Output of a DFT surrogate (not first-principles results):

We ran ML-DFT-r2SCAN on As32Ge10Se58 glass (remark: a learned potential made the glass) and found that its dielectric constant κ (static) is 10.0.
When 43.9Al2O3-41.7BaO-10.1MgO-4.3SrO glass (mol%) is calculated with ML-DFT-r2SCAN (remark: a learned potential made the glass), the dielectric constant κ (static) is 10.6.